These calculated values have been blurred a little, so none is exact.

We consider a largely disordered BeTa gate electrode on amorphous ZrO2 (remark: a learned potential made the glass), for which the approximate r2SCAN ideal work of separation with unrelaxed surfaces is about 4.15 J m-2.
If you need the work of separation without relaxation for the 1L-InSe/Ru(10-11) interface (remark: the sheet didn't stay whole), approximate r²SCAN+rVV10 gives 3.40 J m-2.
System: a crystalline NbScN2 gate electrode on amorphous ZrO2, interfacial oxygen 7 nm⁻² (remark: a learned potential made the glass); functional: approximate r2SCAN; ideal work of separation with unrelaxed surfaces: about 4.5 J m-2.
Estimated work of separation without relaxation for the 1L-PtTe2/Td-MoTe2 interface (approximate r²SCAN+rVV10): 0.40 J m-2.
What does approximate r2SCAN give for the ideal work of separation with unrelaxed surfaces of a CaIn gate electrode on amorphous ZrO2 (remark: a learned potential made the glass)? about 3.00 J m-2.
